# Machine-learning estimates (not first-principles results)

Task: estimate the ML-r²SCAN+rVV10 result for InSrBi2O6 (P2/c, No. 13).
Answer: cohesive energy 4.44 eV per atom

Q: What does ML-r2SCAN give for Cu4Zn4Ta2Zr6B2As (Cm, No. 8)?
A: The σ_abs/V for a small spherical nanoparticle in water at λ = 700–1350 nm is 4.92 μm²/μm³.

Q: What does ML-r2SCAN give for Ca8Ge4Pt3Au9 (Pmm2, No. 25)?
A: The ν is 0.332.

Task: estimate the ML-r2SCAN result for Au8PtNiCo12Zr2 (P4/mmm, No. 123).
Answer: 13 component of the elastic stiffness tensor in Voigt notation 140 GPa